Calculated results with some random noise added

compound, space group, case, method, remark, result
Ge, -, B_Ge–Va_Ge, approximate HSE06 hybrid DFT, -, pairing energy for B_Ge′ + Va_Ge′′ → (B_Ge-Va_Ge)′′′ (isolated defects minus complex) -0.52 eV
alpha-Al2O3, R-3c, Ge on Al's site next to a vacancy of Al, approximate HSE06 hybrid DFT, Ge_Al–v_Al(+2) can rearrange into a lower defect; the host may rearrange around Ge_Al–v_Al(+2); Ge_Al–v_Al can rearrange into a lower defect; v_Al(+3) can rearrange into a lower defect; the host may rearrange around v_Al(+3); v_Al can rearrange into a lower defect, pairing energy for Fermi energy at the valence band edge (isolated defects minus complex) -0.72 eV
cubic BAs, F-43m, "Co_i migration, zinc-blende, singly positive, unpaired electrons: 2", approximate HSE06 hybrid DFT, -, 3D migration barrier 1.9 eV
cubic BN, F-43m, O_N–H_i, approximate HSE06 hybrid DFT, -, pairing energy for Fermi energy at mid-gap (isolated defects minus complex) 0.04 eV